At the ML-HSE06 level, K3V2PtO6 (C2/m) shows an estimated band gap of 1.3 eV. According to ML-HSE06, Mo2Si (Fddd) has an estimated band gap of 0.0 eV.